Learned estimates of DFT results for known or invented materials (not calculations):

crystal & symmetry & system & functional & remark & charge-state transition level (+1/0) referenced to the VBM [eV] \\
\hline
Ba3V2O8 & R-3m & interstitial O & ML-r²SCAN with HSE06 band edges & further charges may be stable & 1.12 \\
BaSrCuO3 & C2/m & interstitial O & ML-r²SCAN with HSE06 band edges & further charges may be stable & 0.31 \\
LuCuO$_{2}$ & P6$_{3}$/mmc, No. 194 & Cl substitutional on O & ML-r²SCAN with HSE06 band edges & further charges may be stable & 2.59 \\
MgAs$_{2}$ & I4$_{1}$22, No. 98 & Sn substitutional on As & ML-r²SCAN with HSE06 band edges & further charges may be stable & 0.45 \\